formula	symmetry	theory	best-axis ρλ [×10⁻¹⁶ Ω m²]
MnCo3Al2	P-3m1	ML-r2SCAN meta-GGA	15.3
tetragonal SrPdAg6	P4/mmm, No. 123	ML-r2SCAN meta-GGA	13.2